Estimated by a model fitted to DFT

HfO2 [Pca21], complex of Lu on the Hf site and Te on the O site
functional: ML-estimated HSE06
complex binding energy for total charge +1: 0.71 eV

Si-I, P on the Si site beside Ge replacing a Si atom
functional: ML-estimated HSE06
binding energy of the pair in charge state +1: -0.01 eV